These calculated values have been blurred a little, so none is exact.

The approximate r2SCAN (Ansatz, on a learned potential's structure, mesh ang: 24, spin orbit: True) number for the segregation energy per defect of a Σ9(114) grain boundary in W with its roomy atom taken out is about -3.45 eV.
With the approximate r2SCAN (VASP, on a learned potential's structure, cutoff ev: 450, mesh ang: 32, semicore: True) functional, the segregation energy per defect for a Σ5(210) grain boundary in Rh with S in hole 1 works out to -1.5 eV.
For a Σ3(112) grain boundary in W with S for its roomy atom, in a 4-fold cell, approximate r²SCAN gives the segregation energy per defect as -0.37 eV.
For a Σ5(310) grain boundary in Cu, second form, with C in hole 2, the approximate r2SCAN (Ansatz, on a learned potential's structure, coarse mesh) segregation energy per defect is about -0.26 eV.
The short answer is that the approximate r2SCAN (Ansatz, on a learned potential's structure, mesh ang: 32) segregation energy per defect for a (31$\bar{4}$0) GB in Ru (configuration 2) with interstitial C at site 1 is -0.61 eV.
Note on a Σ3(111) grain boundary in Mo with C in hole 1: segregation energy per defect with approximate r²SCAN is about -2.46 eV.
For a system consisting of a Σ5(310) grain boundary in Mo with S for its roomy atom, the approximate r2SCAN (VASP, on a learned potential's structure, cutoff ev: 450, mesh ang: 32, semicore: True) segregation energy per defect is -2.64 eV.
Approximate r²SCAN | a 2-fold supercell of the cobalt Σ3(111) grain boundary containing interstitial nitrogen at position 1 | segregation energy per defect | about -0.29 eV
With the approximate HSE06 (Ansatz, on a learned potential's structure, mesh ang: 24) functional, the segregation energy per defect for the W Σ5(310) grain boundary with O at interstitial site 1 works out to about -3.6 eV.
The approximate r²SCAN number for the segregation energy per defect of the oxygen-decorated Σ5(210) grain boundary of copper (solute in interstice 2, 2-fold supercell) is -0.80 eV.
If you need the segregation energy per defect for a (10-12) grain boundary in Ru with S in hole 2, approximate r²SCAN gives -1.6 eV.
At the approximate r²SCAN level, the segregation energy per defect for a Σ13(510) GB in Cu containing an interstitial C impurity in cavity 2 is about -0.6 eV.
